Estimates for ideal, clean interfaces

When P63/mmc Cd(0001) on R-3m KYS2(0001) is calculated with ML-predicted r2SCAN+rVV10 (remark: this method failed a lab check: work of separation), the work of separation is 0.3 J/m^2.
When Ru(0001) on ScTe(10-10) is calculated with ML-predicted r2SCAN+rVV10, the work of separation is 1.8 J/m^2.
When Pm-3m ErMg(111) on P63mc GaN(10-10) is calculated with ML-predicted r2SCAN+rVV10 (remark: this method failed a lab check: work of separation), the work of separation is 2.8 J/m^2.
When Pd(111) on TiSi₂(010) [Cmcm] is calculated with ML-predicted r2SCAN+rVV10, the work of separation is 4.4 J/m^2.